| Compound | Theory | Remark | EWF [eV] |
|---|---|---|---|
| SnTa in contact with a-Al2O3 | ML-r2SCAN | a learned potential made the glass; this method failed a lab check | 4.53 |
| NiSi3 in contact with a-ZrO2 | ML-r2SCAN | a learned potential made the glass; this method failed a lab check | 3.88 |
| crystalline Hf3Nb in contact with a-Al2O3, with 2 O/nm² at the interface | ML-r2SCAN | a learned potential made the glass; this method failed a lab check | 3.68 |
| Sb3Hf in contact with a-SiO2 | ML-r2SCAN | a learned potential made the glass; this method failed a lab check | 4.36 |
| Y3Ag in contact with a-HfO2, with 7 O/nm² at the interface | ML-r2SCAN | a learned potential made the glass; this method failed a lab check | 3.32 |
| crystalline Ni3Mo in contact with a-Al2O3 | ML-r2SCAN | a learned potential made the glass; this method failed a lab check | 4.60 |
| N3Y on amorphous HfO2 | ML-r2SCAN | a learned potential made the glass; this method failed a lab check | 3.70 |
| AuCr in contact with a-ZrO2 | ML-r2SCAN | a learned potential made the glass; this method failed a lab check | 4.28 |
| IrAg on amorphous SiO2 | ML-r2SCAN | a learned potential made the glass; this method failed a lab check | 3.97 |
| largely disordered Ni3Sr in contact with a-ZrO2 | ML-r2SCAN | a learned potential made the glass; this method failed a lab check | 3.60 |
| largely disordered BeHf in contact with a-SiO2 | ML-r2SCAN | a learned potential made the glass; this method failed a lab check | 3.58 |
| CoW in contact with a-SiO2 | ML-r2SCAN | a learned potential made the glass; this method failed a lab check | 4.30 |
| MoTi in contact with a-SiO2 | ML-r2SCAN | a learned potential made the glass; this method failed a lab check | 3.88 |
| crystalline W3TiN4 in contact with a-ZrO2, with 7 O/nm² at the interface | ML-r2SCAN | a learned potential made the glass; this method failed a lab check | 4.96 |
| crystalline NiW on amorphous ZrO2 | ML-r2SCAN | a learned potential made the glass; this method failed a lab check | 4.06 |
| V3Au on amorphous ZrO2 with 4.5 O/nm² between them | ML-r2SCAN | a learned potential made the glass; this method failed a lab check | 4.09 |
| Nb3Be in contact with a-HfO2 | ML-r2SCAN | a learned potential made the glass; this method failed a lab check | 3.75 |
| VZr in contact with a-HfO2 | ML-r2SCAN | a learned potential made the glass; this method failed a lab check | 3.53 |
| crystalline Pd3OsN4 in contact with a-ZrO2 | ML-r2SCAN | a learned potential made the glass; this method failed a lab check | 4.45 |
| AuRe on amorphous SiO2 | ML-r2SCAN | a learned potential made the glass; this method failed a lab check | 4.49 |
| crystalline Ta3HfC4 in contact with a-HfO2 | ML-r2SCAN | a learned potential made the glass; this method failed a lab check | 3.88 |
| CaY in contact with a-HfO2 | ML-r2SCAN | a learned potential made the glass; this method failed a lab check | 3.24 |
| Nb3Al on amorphous SiO2 | ML-r2SCAN | a learned potential made the glass; this method failed a lab check | 3.98 |
| Zn3Sb in contact with a-SiO2 | ML-r2SCAN | a learned potential made the glass; this method failed a lab check | 4.16 |
| Ru3Os in contact with a-HfO2, with 4.5 O/nm² at the interface | ML-r2SCAN | a learned potential made the glass; this method failed a lab check | 4.97 |
| Mn3Co in contact with a-HfO2 | ML-r2SCAN | a learned potential made the glass; this method failed a lab check | 4.12 |
| WIn in contact with a-Al2O3 | ML-r2SCAN | a learned potential made the glass; this method failed a lab check | 4.16 |
| LuTa in contact with a-HfO2 | ML-r2SCAN | a learned potential made the glass; this method failed a lab check | 3.33 |
| BeY on amorphous ZrO2 | ML-r2SCAN | a learned potential made the glass; this method failed a lab check | 3.58 |
| InZn in contact with a-HfO2, with 7 O/nm² at the interface | ML-r2SCAN | a learned potential made the glass; this method failed a lab check | 4.60 |
| IrSc on amorphous SiO2 | ML-r2SCAN | a learned potential made the glass; this method failed a lab check | 3.50 |
| Mn3Ir in contact with a-Al2O3 | ML-r2SCAN | a learned potential made the glass; this method failed a lab check | 4.51 |